Estimates, from a fitted model

# ML-estimated stiffness coefficient C44 [gigapascals]; ML-estimated highest phonon frequency [cm⁻¹]
holmium thallium nickel germanide (HoTl<sub>4</sub>NiGe<sub>2</sub>): 24.4 208
LuAlFePO<sub>7</sub>: 63 1136
samarium thulium iridium phosphide (SmTm<sub>3</sub>Ir<sub>2</sub>P<sub>2</sub>): 49.8 318
intermetallic Ta<sub>0.8</sub>Mn<sub>2.2</sub>: 110 312
BeIn<sub>3</sub>As<sub>3</sub>Se<sub>12</sub>S: 17.4 483
SbGe: 26.2 214
intermetallic Ti<sub>2</sub>Ta<sub>17</sub>: 74 202
intermetallic Zn<sub>3.1</sub>Sn<sub>0.9</sub>: 15.7 168
Rb3MnAsH8: 9.1 1767
potassium niobium oxide (K<sub>3</sub>Nb<sub>5</sub>O<sub>14</sub>): 44.6 939
SbCoO4: 116 803
intermetallic NiW: 143 254
Nb<sub>2</sub>Cu<sub>2</sub>Ni<sub>7</sub>IrW<sub>2</sub>: 106 280
HgIr2Br7: 10.8 253
Br0.21Ir0.79: 53 230
K<sub>8</sub>Li<sub>2</sub>TiCr<sub>4</sub>O<sub>19</sub>: 16.6 977
intermetallic Al<sub>1.4</sub>Nb<sub>0.6</sub>: 106 404
Sm<sub>3</sub>Fe<sub>3</sub>Sb<sub>5</sub>Te<sub>12</sub>S<sub>3</sub>: 22.2 253
ruthenium iridium sulfide (RuIrS<sub>3</sub>): 73 438
Fm-3m Pt0.97Au0.03: 79 195
intermetallic Ti<sub>0.43</sub>V<sub>0.57</sub>: 39.9 300
K6YSb2As: 9.0 204
GeH<sub>3</sub>: 3.31 2369
CHoNi2P2: 79 721